Machine-learning estimates, not calculations

{"compound": "monoclinic gallium(III) oxide", "system": "vanadium interstitial paired with S on the O site", "method": "surrogate DFT-HSE06", "binding energy (positive if they attract) (Fermi level at the host's own trapped hole's level) [eV]": -2.28}